| Crystal | Space group | Method | c-axis refractive index at 589 nm |
|---|---|---|---|
| SrSnIn2O6 | P21/m | ML-r2SCAN shifted to the HSE06 gap | 1.99 |